Neural-network predictions for known or invented materials:

With ML-DFT (r2SCAN), we obtain for the V<sub>N</sub> (q = 0) defect in strontium tantalum nitride Sr<sub>2</sub>TaN<sub>3</sub> in #15 (nitrogen-rich environment) a defect formation energy of 3.72 eV.
With ML-DFT (r2SCAN), we obtain for the V<sub>Sr</sub> (q = 0) defect in strontium rhodium germanide SrRhGe in #189 (strontium-rich environment) a defect formation energy of 2.20 eV.
With ML-DFT (r2SCAN), we obtain for the V<sub>C</sub> (q = 0) defect in lanthanum iron silver carbide La<sub>2</sub>FeAgC in #123 (carbon-rich environment) a defect formation energy of 1.66 eV.
Calculations on the V<sub>As</sub> (q = 0) defect in As<sub>3</sub>N<sub>5</sub> in #15 (arsenic-rich environment) with ML-DFT (r2SCAN) yield a defect formation energy of 2.41 eV.